Estimates for ideal, clean interfaces

At the surrogate r²SCAN+rVV10 level, hexagonal MoN(10-10) on B1 KI(100) (remark: this method failed a lab check: work of separation) shows an interfacial work of separation of 0.47 J/m2.